crystal  functional  remark  electron barrier [eV]
a-Zn₀.₇Al₀.₃O₀.₈₄N₀.₂₁ in contact with 4H-SiC  ML-r2SCAN with hybrid band edges  a learned potential made the glass; this method failed a lab check  -1.17